formula	symmetry	case	theory	ionization energy [eV]
GeSb4S8(100) surface	F-43m, #216	-	ML-r2SCAN+rVV10	5.4
Pt2WP7F24(11-20) surface	R3m, #160	-	ML-r2SCAN+rVV10	6.1
H2SiCO(100) surface	Cmc21, #36	-	ML-r2SCAN+rVV10	5.4
GePd2Se6	C2/m	(20-1) surface	ML-r²SCAN	5.6